Estimated by a model fitted to DFT

[estimated HSE06] m-HfO2, iodine on the oxygen site next to an extra, interstitial manganese atom (remark: shallow levels aren't counted): ε(+5/+4) above the valence band maximum = 1.17 eV
[ML-predicted HSE06] sphalerite ZnTe, In on Zn's site next to Mg on Zn's site: pair binding energy for a Fermi level at the valence band's top = 0.07 eV
[estimated HSE06] β-Ga2O3, Co_i-F_i pair: E_B (neutral) = 3.49 eV
[estimated HSE06] TiO2 (I41/amd), Ti-site Ba with an adjacent Ti vacancy in the -6 charge state, anatase: migration barrier = 2.23 eV
[ML-r2SCAN] Al2O3 (R-3c), +2 state of Au_i, corundum: diffusion barrier = 1.91 eV
[ML-predicted r2SCAN] zinc-blende ZnS, diffusing W interstitials in charge state +1: rate-limiting migration barrier = 1.04 eV
[surrogate HSE06] wurtzite GaN, Sn_Ga-Be_i pair: association energy for Sn_Ga(+1) + Be_i(+2) + 2 e⁻ → Sn_Ga–Be_i(+1) = 0.06 eV
[surrogate HSE06] wurtzite AlN (P63mc), complex of a Re_Al substitution and a Fe interstitial: binding energy with the Fermi level at the conduction band's bottom = 1.17 eV